Estimates, from a fitted model

compound | ML-estimated c-axis lattice constant [angstroms]
Y5Mg5In12Fe4Si6 (P4/mmm) 5.73
barium aluminum oxide Ba$_9$Al$_8$O$_{24}$ (R-3c, #167) 15.91
PbTiO$_{2.89}$F$_{0.11}$ (P4mm, #99) 4.200
AlHRuSi (P4/nmm, #129) 7.48
Cs$_3$BiB$_{12}$H$_{12}$ (R-3m, #166) 12.74
Ce$_2$Si$_{1.29}$Al$_{0.5}$O$_{4.71}$N$_{3.5}$ (P-42$_1$m, #113) 6.66
copper aluminum gallium telluride CuAl$_{0.9}$Ga$_{0.1}$Te$_2$ (I-42d, #122) 12.48
SmCoSbO (P4/nmm, #129) 8.80